Estimates, from a fitted model

Columns: ML-estimated fundamental gap [eV]; ML-estimated θ_D [K]; ML-estimated formation enthalpy [eV/atom]; ML-estimated highest phonon frequency [meV]
Ni3CdAl2Se7: 1.03 229 -0.65 46.5
RbNa3Se2: 2.57 232 -1.3 22.3
Mg2Rb3Br9: 3.80 142 -1.7 32.3
Ge0.8Sn0.2S: 1.45 253 -0.39 40.4
NaCuIn2Se4: 1.31 188 -0.71 28.8
ZnTl0.16Cu1.84SiTe4: 1.27 221 -0.28 43.9
Si2.7C0.3Ru2: 0.62 533 -0.48 72.0
SrS7Au4: 1.54 171 -0.38 49.7
Na2Cu0.94Ag0.06SbS3: 1.81 234 -0.77 43.8
BaTa0.5Nb1.5O5.85N0.1: 3.30 394 -3.1 119
Cs2AgBi0.59Sb0.41Br6: 2.15 138 -1.2 23.2
CsSnCl2.46Br0.54: 2.52 160 -1.6 14.9
CdAs0.05In1.95S4: 2.38 241 -0.77 42.3
Hf0.92Sn0.08O2 (P42/nmc): 5.72 437 -3.7 91.5
Si3Ir2: 0.94 362 -0.60 55.6
Sn3PO3.97Se0.03F3: 4.22 213 -2.2 132